bilayer PtNI
functional: ML-r2SCAN+rVV10
remark: this method failed a lab check
work of separation: 0.302 J/m2

LaCl(OH)2 bilayer (space group No. 62)
functional: ML-r2SCAN+rVV10
remark: this method failed a lab check
work of separation: 0.666 J/m2

bilayer InO
functional: ML-r2SCAN+rVV10
remark: this method failed a lab check
work of separation: 0.323 J/m2

ZrSTe (2L)
functional: ML-r2SCAN+rVV10
remark: this method failed a lab check
work of separation: 0.293 J/m2

Ta2Se3 (2L)
functional: ML-r2SCAN+rVV10
remark: this method failed a lab check
work of separation: 0.356 J/m2

TaF2Se3 (2L)
functional: ML-r2SCAN+rVV10
remark: this method failed a lab check
work of separation: 0.286 J/m2

bilayer AgO3NH4As
functional: ML-r2SCAN+rVV10
remark: this method failed a lab check
work of separation: 0.416 J/m2

Cd(OH)2 (2L)
functional: ML-r2SCAN+rVV10
remark: this method failed a lab check
work of separation: 0.549 J/m2

NiAl2S4 (2L)
functional: ML-r2SCAN+rVV10
remark: this method failed a lab check
work of separation: 0.273 J/m2

PbSe (2L)
functional: ML-r2SCAN+rVV10
remark: this method failed a lab check
work of separation: 0.359 J/m2

NaNbCl6 (2L)
functional: ML-r2SCAN+rVV10
remark: this method failed a lab check
work of separation: 0.219 J/m2

PdSiTe (2L)
functional: ML-r2SCAN+rVV10
remark: this method failed a lab check
work of separation: 0.441 J/m2

CsHg5Cl11 (2L)
functional: ML-r2SCAN+rVV10
remark: this method failed a lab check
work of separation: 0.375 J/m2

bilayer Bi2AsS2
functional: ML-r2SCAN+rVV10
remark: this method failed a lab check
work of separation: 0.365 J/m2

ZrI2 (2L)
functional: ML-r2SCAN+rVV10
remark: this method failed a lab check
work of separation: 0.250 J/m2

CdSeO3(Na2O) (2L)
functional: ML-r2SCAN+rVV10
remark: this method failed a lab check
work of separation: 0.338 J/m2

RbTc2O4F7 (2L)
functional: ML-r2SCAN+rVV10
remark: this method failed a lab check
work of separation: 0.281 J/m2

Nb2CSe2 (2L)
functional: ML-r2SCAN+rVV10
remark: this method failed a lab check
work of separation: 0.386 J/m2

ZrNbS4 (2L)
functional: ML-r2SCAN+rVV10
remark: this method failed a lab check
work of separation: 0.328 J/m2

bilayer GeTe
functional: ML-r2SCAN+rVV10
remark: this method failed a lab check
work of separation: 0.343 J/m2

bilayer La2GeBr2
functional: ML-r2SCAN+rVV10
remark: this method failed a lab check
work of separation: 0.204 J/m2

bilayer CdCl2
functional: ML-r2SCAN+rVV10
remark: this method failed a lab check
work of separation: 0.181 J/m2

AlBiTe3 (2L)
functional: ML-r2SCAN+rVV10
remark: this method failed a lab check
work of separation: 0.253 J/m2

MoZnTeO6 (2L)
functional: ML-r2SCAN+rVV10
remark: this method failed a lab check
work of separation: 0.539 J/m2

Cd2SbTe2 (2L)
functional: ML-r2SCAN+rVV10
remark: this method failed a lab check
work of separation: 0.305 J/m2

AgMoTeO3F3 (2L)
functional: ML-r2SCAN+rVV10
remark: this method failed a lab check
work of separation: 0.524 J/m2

AlTe3 (2L)
functional: ML-r2SCAN+rVV10
remark: this method failed a lab check
work of separation: 0.293 J/m2

bilayer Nb2PdTe6
functional: ML-r2SCAN+rVV10
remark: this method failed a lab check
work of separation: 0.360 J/m2

Nb2PdAs6 (2L)
functional: ML-r2SCAN+rVV10
remark: this method failed a lab check
work of separation: 0.433 J/m2

CuTe2I (2L)
functional: ML-r2SCAN+rVV10
remark: this method failed a lab check
work of separation: 0.301 J/m2

YCAs (2L)
functional: ML-r2SCAN+rVV10
remark: this method failed a lab check
work of separation: 0.372 J/m2

RhSe (2L)
functional: ML-r2SCAN+rVV10
remark: this method failed a lab check
work of separation: 0.541 J/m2